Surrogate-model predictions

palladium (001) on top of cobalt monosilicide (001) by ML-predicted r2SCAN+rVV10 (remark: this method has passed no lab check, and failed one on pairs that react) => work of separation 3.87 J/m²
Pm-3m HfRu(100) on I41/amd Mo2N(001) by ML-predicted r2SCAN+rVV10 => work of separation 4.27 J/m²